Output of a DFT surrogate for real and hypothetical materials (not simulated directly).

Q: What does ML-r²SCAN+rVV10 with HSE06 band edges give for an orthorhombic NiSi(111)/tetragonal SrCu₂O₂(100) stack (remark: this method failed a lab check)?
A: The electron barrier height is 1.49 eV.

Q: What does ML-r²SCAN+rVV10 with HSE06 band edges give for a rutile RuO₂(101)/cubic PbSe(100) stack (remark: this method failed a lab check)?
A: The electron barrier height is 0.13 eV.

Task: estimate the ML-r²SCAN+rVV10 with HSE06 band edges result for P63/mmc Tl(10-10) on Fm-3m NaCl(100) (remark: this method failed a lab check).
Answer: electron barrier height 2.46 eV

Task: estimate the ML-r²SCAN+rVV10 with HSE06 band edges result for a cubic TiC(100)/rhombohedral ZnPtF₆(011̄2) stack (remark: this method failed a lab check).
Answer: electron barrier height 0.93 eV

Q: What does ML-r²SCAN+rVV10 with HSE06 band edges give for a tetragonal NbP(001)/trirutile ZnSb₂O₆(100) stack (remark: this method failed a lab check)?
A: The electron barrier height is -0.51 eV.

Task: estimate the ML-r²SCAN+rVV10 with HSE06 band edges result for a cubic Co₂MnSi(211)/tetragonal CuGaSe₂(110) stack (remark: this method failed a lab check).
Answer: electron barrier height 0.36 eV

Q: What does ML-r²SCAN+rVV10 with HSE06 band edges give for a tetragonal Co₂B(101)/orthorhombic Sb₂Se₃(100) stack (remark: this method failed a lab check)?
A: The electron barrier height is 0.61 eV.

Task: estimate the ML-r²SCAN+rVV10 with HSE06 band edges result for Pnma Cr3C2(001) on Pnma SrIn2O4(100), fit 2 (remark: this method failed a lab check).
Answer: electron barrier height 0.01 eV

Task: estimate the ML-r²SCAN+rVV10 with HSE06 band edges result for a cubic ScAl₃(100)/orthorhombic CaZrO₃(010) stack (remark: this method failed a lab check).
Answer: electron barrier height 1.28 eV

Q: What does ML-r²SCAN+rVV10 with HSE06 band edges give for Fm-3m Au(111) on I-42d AgInS2(101) (remark: this method failed a lab check)?
A: The electron barrier height is 0.41 eV.

Task: estimate the ML-r²SCAN+rVV10 with HSE06 band edges result for a delafossite PtCoO₂(011̄2)/rhombohedral RbDyO₂(0001) stack (remark: this method failed a lab check; 4f levels left out).
Answer: electron barrier height 4.38 eV

Task: estimate the ML-r²SCAN+rVV10 with HSE06 band edges result for a rhombohedral Ni₃Se₂(101̄1)/defect chalcopyrite ZnIn₂Te₄(100) stack (remark: this method failed a lab check).
Answer: electron barrier height 0.69 eV

Q: What does ML-r²SCAN+rVV10 with HSE06 band edges give for a tetragonal Ti₅Si₄(101)/cubic HfPdSn(110) stack (remark: this method failed a lab check)?
A: The electron barrier height is 0.20 eV.

Q: What does ML-r²SCAN+rVV10 with HSE06 band edges give for an orthorhombic Cu₃Ge(001)/chalcopyrite CuBS₂(110) stack (remark: this method failed a lab check)?
A: The electron barrier height is 1.42 eV.

Task: estimate the ML-r²SCAN+rVV10 with HSE06 band edges result for a MAX-phase Ti₂AlN(0001)/tetragonal NiSi₃P₄(100) stack (remark: this method failed a lab check).
Answer: electron barrier height 0.56 eV

Task: estimate the ML-r²SCAN+rVV10 with HSE06 band edges result for a cubic Mo₃Si(111)/cubic AlP(110) stack (remark: this method failed a lab check).
Answer: electron barrier height 0.72 eV

Task: estimate the ML-r²SCAN+rVV10 with HSE06 band edges result for Pm-3m SrHg(110) on Pm-3m ScF3(100), fit 2 (remark: this method failed a lab check).
Answer: electron barrier height 0.92 eV

Task: estimate the ML-r²SCAN+rVV10 with HSE06 band edges result for Fm-3m Ir(100) on P42/mnm ZnF2(100), fit 2 (remark: this method failed a lab check).
Answer: electron barrier height 2.37 eV

Task: estimate the ML-r²SCAN+rVV10 with HSE06 band edges result for a trigonal Ti₂O(011̄1)/cubic Na₂Se(111) stack (remark: this method failed a lab check).
Answer: electron barrier height -0.05 eV

Q: What does ML-r²SCAN+rVV10 with HSE06 band edges give for an orthorhombic CaAg(010)/hexagonal LaSeF(0001) stack, lattice match 4 (remark: this method failed a lab check)?
A: The electron barrier height is -0.30 eV.

Task: estimate the ML-r²SCAN+rVV10 with HSE06 band edges result for an orthorhombic AuSn₄(010)/monoclinic As₂Te₃(100) stack (remark: this method failed a lab check).
Answer: electron barrier height 0.14 eV

Q: What does ML-r²SCAN+rVV10 with HSE06 band edges give for a delafossite PtCoO₂(0001)/wurtz-stannite AgCd₂GaS₄(100) stack (remark: this method failed a lab check)?
A: The electron barrier height is 0.58 eV.

Task: estimate the ML-r²SCAN+rVV10 with HSE06 band edges result for a rhombohedral Pt₃Te₄(0001)/orthorhombic ZnGeN₂(010) stack (remark: this method failed a lab check).
Answer: electron barrier height 1.60 eV

Q: What does ML-r²SCAN+rVV10 with HSE06 band edges give for a C15 NdMg₂(111)/monoclinic Ag₂SiS₃(001) stack (remark: this method failed a lab check; 4f levels left out)?
A: The electron barrier height is 0.50 eV.